## D03 LaMg3(111)/cubic MnSe(100)
ML-r2SCAN+rVV10 with HSE06 band edges results
remark: this method failed a lab check
electron barrier: 0.89 eV

## hexagonal NbB2(0001)/monoclinic Y2Si2O7(110)
ML-r2SCAN+rVV10 with HSE06 band edges results
remark: this method failed a lab check
electron barrier: 1.68 eV

## Fm-3m LaMg3(111) on P-1 In4Sn3O12(01-1)
ML-r2SCAN+rVV10 with HSE06 band edges results
remark: this method failed a lab check
electron barrier: -0.84 eV

## Heusler Co2MnGe(110)/tetragonal SnO2(101)
ML-r2SCAN+rVV10 with HSE06 band edges results
remark: this method failed a lab check
electron barrier: -0.03 eV

## B2 HoRh(110)/orthorhombic LaYO3(100)
ML-r2SCAN+rVV10 with HSE06 band edges results
remark: this method failed a lab check; 4f levels left out
electron barrier: 2.28 eV

## tetragonal Sn(101)/2H-AgAlO2(10-10)
ML-r2SCAN+rVV10 with HSE06 band edges results
remark: this method failed a lab check
electron barrier: 0.69 eV

## L12 NbIr3(110)/cubic Sc2O3(110)
ML-r2SCAN+rVV10 with HSE06 band edges results
remark: this method failed a lab check
electron barrier: 1.85 eV

## orthorhombic PdSi(101)/orthorhombic CaTiO3(010)
ML-r2SCAN+rVV10 with HSE06 band edges results
remark: this method failed a lab check
electron barrier: 0.48 eV

## hexagonal Mo2GaC(0001)/orthorhombic KNbO3(100)
ML-r2SCAN+rVV10 with HSE06 band edges results
remark: this method failed a lab check
electron barrier: 0.00 eV

## cubic LaMg(100)/tetragonal GeO2(100)
ML-r2SCAN+rVV10 with HSE06 band edges results
remark: this method failed a lab check
electron barrier: -0.23 eV

## monoclinic Ir4Si5(001)/trigonal SnSe2(0001)
ML-r2SCAN+rVV10 with HSE06 band edges results
remark: this method failed a lab check
electron barrier: 0.22 eV

## cubic TmMg(110)/cubic Y3Al5O12(110)
ML-r2SCAN+rVV10 with HSE06 band edges results
remark: this method failed a lab check; 4f levels left out
electron barrier: 1.20 eV